formula; functional; remark; ΔV_T [V]
amorphous SiO2/HfO2 with an oxide layer of 75% U and 25% La; ML-DFT (r2SCAN); "a learned potential made the glass; this method failed a lab check; the HfO2 is largely crystalline"; -0.266
amorphous SiO2/HfO2 with an oxide layer of 50% Ga and 50% Sn; ML-DFT (r2SCAN); "a learned potential made the glass; this method failed a lab check; the HfO2 is largely crystalline"; 0.045